Surrogate-model predictions

| Formula | Functional | Work of separation [J/m²] |
|---|---|---|
| P4/mmm TiAlN2(001) [rock salt (100)] on Fm-3m Co2MnGe(111) | ML-estimated r²SCAN+rVV10 | 3.81 |
| Mo3Ga(100)/Mo3Ge(100) | ML-estimated r²SCAN+rVV10 | 5.3 |